# ML estimates for real and hypothetical materials (not simulated directly)

Calculations on a (100)-oriented surface of CdGeAs<sub>2</sub> (cadmium germanium arsenide) (space group Pna2<sub>1</sub>, orthorhombic) (from the bulk band edges) with ML-HSE06 yield a valence band maximum below the vacuum level of 5.16 eV.
With ML-r2SCAN+U, we obtain for Cr<sub>2</sub>Ba<sub>3</sub>SO<sub>9</sub>(10-11) (space group P6<sub>3</sub>/mmc, hexagonal) (from the bulk band edges) a valence band maximum below the vacuum level of 4.14 eV.
Calculations on Si<sub>2</sub>PCl<sub>5</sub>(011) (space group P2<sub>1</sub>/c, monoclinic) (from the bulk band edges) with ML-HSE06 yield a valence band maximum below the vacuum level of 7.42 eV.
Calculations on Ho<sub>2</sub>BeW<sub>2</sub>O<sub>14</sub>Te<sub>2</sub>(001) (space group P-1, triclinic) (from the bulk band edges) with ML-r2SCAN (remark: 4f levels left out) yield a valence band maximum below the vacuum level of 7.27 eV.
With ML-HSE06, we obtain for the (0001) surface of BaAlFeO4 (space group R3m) (from the bulk band edges) a valence band maximum below the vacuum level of 4.39 eV.
Calculations on Na<sub>4</sub>Cs<sub>4</sub>H<sub>3</sub>Br<sub>4</sub>Cl(001) (space group P2<sub>1</sub>, monoclinic) (from the bulk band edges) with ML-HSE06 yield a valence band maximum below the vacuum level of 5.10 eV.
Calculations on CoZn<sub>3</sub>O<sub>4</sub>(010) (space group Pmn2<sub>1</sub>, orthorhombic) (from the bulk band edges) with ML-r2SCAN+U yield a valence band maximum below the vacuum level of 5.89 eV.
Calculations on In<sub>2</sub>TeS<sub>4</sub>(0001) (space group P3m1, trigonal) (from the bulk band edges) with ML-HSE06 yield a valence band maximum below the vacuum level of 5.79 eV.
With ML-HSE06, we obtain for Ca<sub>5</sub>P<sub>3</sub>At(0001) (space group P6<sub>3</sub>/mcm, hexagonal) (from the bulk band edges) a valence band maximum below the vacuum level of 3.03 eV.
With ML-r2SCAN, we obtain for a (10-11)-oriented surface of Fr<sub>2</sub>O (francium oxide) (space group P-3m1, trigonal) (from the bulk band edges) a valence band maximum below the vacuum level of 1.95 eV.
Calculations on a (210)-oriented surface of Sr(OH)Br (strontium hydroxide bromide) (space group Pnma, orthorhombic) (from the bulk band edges) with ML-r2SCAN yield a valence band maximum below the vacuum level of 6.67 eV.
With ML-HSE06, we obtain for TaZnO<sub>3</sub>F(001) (space group C2/m, monoclinic) (from the bulk band edges) a valence band maximum below the vacuum level of 8.17 eV.
With ML-r2SCAN, we obtain for C<sub>20</sub>H<sub>20</sub>Br<sub>4</sub>O<sub>8</sub>(11-1) (space group P-1, triclinic) (from the bulk band edges) a valence band maximum below the vacuum level of 6.00 eV.
With ML-r2SCAN+rVV10, we obtain for In<sub>5</sub>TlS<sub>8</sub>(10-1) (space group C2/m, monoclinic) (from the bulk band edges) a valence band maximum below the vacuum level of 6.32 eV.
Calculations on Nb<sub>3</sub>Mn<sub>3</sub>Se<sub>4</sub>O<sub>8</sub>F<sub>3</sub>(01-1) (space group P-1, triclinic) (from the bulk band edges) with ML-r2SCAN+U yield a valence band maximum below the vacuum level of 5.95 eV.
Calculations on Ce<sub>2</sub>CaRb<sub>2</sub>S<sub>6</sub>(10-1) (space group C2/m, monoclinic) (from the bulk band edges) with ML-HSE06 yield a valence band maximum below the vacuum level of 5.84 eV.